Estimated by a model fitted to DFT

* I41/amd YPO4(110) on P42/mnm ZnF2(100): ML-estimated r2SCAN+rVV10 separation work 1.91 J/m2
* P-6m2 TaN(11-20) with a P4/mmm NbIr(100) overlayer: ML-estimated r2SCAN+rVV10 separation work 4.98 J/m2
* Cmcm BaPd(010) with a P6₃/mmc Nb₂GaC(0001) overlayer: ML-estimated r2SCAN+rVV10 separation work 2.03 J/m2
* Pnnm FeAs₂(010) with an I4/mcm TiSb₂(101) overlayer: ML-estimated r2SCAN+rVV10 (remark: this method failed a lab check: work of separation) separation work 1.69 J/m2
* I4/mcm Hf₂Ge(112) with a P4/mmm NbIr(110) overlayer: ML-estimated r2SCAN+rVV10 separation work 4.08 J/m2
* Pt₃Sn(111) coating on Li₂O(110): ML-estimated r2SCAN+rVV10 (remark: this method failed a lab check: a work of adhesion's change between two substrates) ideal work of separation (W_sep) 1.17 J/m2
* R-3m Pt₂Te₃(0001) with a Pmmn Cu₃Sn(100) overlayer: ML-estimated r2SCAN+rVV10 separation work 0.71 J/m2
* Ga(010) on HfO2(001) (baddeleyite structure): ML-estimated r2SCAN+rVV10 (remark: this method failed a lab check: a work of adhesion's change between two substrates) ideal work of separation (W_sep) 1.09 J/m2
* I-42d CuInSe₂(101) with a P4/mbm Ta₃B₂(110) overlayer: ML-estimated r2SCAN+rVV10 (remark: this method failed a lab check: work of separation) separation work 2.73 J/m2
* Fm-3m KCl(100) with a P4/mmm MnPt(101) overlayer: ML-estimated r2SCAN+rVV10 (remark: this method failed a lab check: work of separation) separation work 0.51 J/m2
* P-43m Cu₃NbSe₄(110) with a F-43m SiGe(110) overlayer: ML-estimated r2SCAN+rVV10 separation work 1.05 J/m2
* P4/nmm ZrSiS(001) with a Fm-3m Rh(110) overlayer: ML-estimated r2SCAN+rVV10 separation work 2.19 J/m2
* Cmcm BaPd(010) with a Fm-3m Ag(100) overlayer: ML-estimated r2SCAN+rVV10 separation work 1.17 J/m2
* Pm-3m MgPd(100) with an I4/mcm CuAl₂(101) overlayer: ML-estimated r2SCAN+rVV10 separation work 3.54 J/m2
* Fm-3m NaBr(100) with a F-43m GaN(110) overlayer: ML-estimated r2SCAN+rVV10 separation work 0.39 J/m2
* Pm-3m MgAg(100) on R-3m BaSiF6(11-20): ML-estimated r2SCAN+rVV10 (remark: this method failed a lab check: work of separation) separation work 0.56 J/m2
* I4/mcm Mo₅Ge₃(101) with a C2/m Pt₃Si(110) overlayer: ML-estimated r2SCAN+rVV10 separation work 3.62 J/m2
* Pnma GaO₂H(100) with a Fm-3m GeTe(100) overlayer: ML-estimated r2SCAN+rVV10 separation work 0.27 J/m2
* P42/nmc ZrO2(100) on Pnnm CaCl2(110): ML-estimated r2SCAN+rVV10 separation work 0.7 J/m2
* Pnnm FeP₂(101) with a P4/nmm ZrS(001) overlayer: ML-estimated r2SCAN+rVV10 (remark: this method failed a lab check: work of separation) separation work 1.58 J/m2
* Pnma BeAl2O4(010) on P41212 TeO2(101): ML-estimated r2SCAN+rVV10 separation work 1.14 J/m2
* P6₄22 TaSi₂(0001) with an I4/mcm Co₂B(110) overlayer: ML-estimated r2SCAN+rVV10 separation work 4.81 J/m2
* Pnma GdGaO₃(110) with a Fd-3m LaPt₂(111) overlayer: ML-estimated r2SCAN+rVV10 (remark: this method failed a lab check: work of separation) separation work 2.49 J/m2
* R-3m Ba2PCl(10-14) on F-43m TbNiSb(110): ML-estimated r2SCAN+rVV10 separation work 1.05 J/m2